formula  space group  case  method  remark  result
Cu₂HfO₃  No. 36  -  ML-DFT (r2SCAN)  -  average LTC at 300 K excluding isotope scattering, from r2SCAN Boltzmann transport calculations 2.32 W m-1 K-1
AlFe₃Pt₂  No. 10  -  ML-DFT (r2SCAN)  -  estimated band gap 0.00 eV
Y2MoTe3O12  Pnma  Mo and Te on each other's sites, charge: 0  ML-r²SCAN+rVV10  -  ΔE for site exchange of a nearby atom pair 1.26 eV
ordered Ga₀.₅Al₁.₅O₃  No. 148  Mn at the Ga position  ML-hybrid DFT (HSE06)  further charges may be stable  trap level E_t − E_v (+1/0) 2.54 eV
Nb₄S₈Sb  No. 194  -  ML-hybrid DFT (HSE06)  -  estimated band gap 0.00 eV
B₄HfNi₂  No. 71  (123) face  ML-DFT (r2SCAN)  -  work function φ 4.65 eV
Ca₅P₃O₁₂F(11-20) [P6₃/m] deposited on Pb₂OClF(010) [Cmme]  -  -  ML-r²SCAN+rVV10 with HSE06 band edges  -  valence band step from Pb₂OClF to Ca₅P₃O₁₂F -0.88 eV
As₃Hf₂TiZn₃  No. 62  -  ML-DFT (r2SCAN)  -  bulk modulus B_0 116 GPa
Cu₂Ti₃Zn  No. 123  -  ML-DFT (r2SCAN)  -  bulk modulus B_0 131 GPa
ordered Ga₀.₈₇₅Al₀.₁₂₅Sb₀.₅As₀.₅  No. 3  -  ML-G0W0 with spin-orbit coupling  -  estimated band gap 0.96 eV
TiNi/ZnSe(001) Schottky contact  -  -  ML-DFT (r2SCAN)  -  interface energy E_int 0.20 J m-2
GeSeTe  No. 1  -  ML-r²SCAN and r²SCAN+rVV10  -  static ε_r 12.4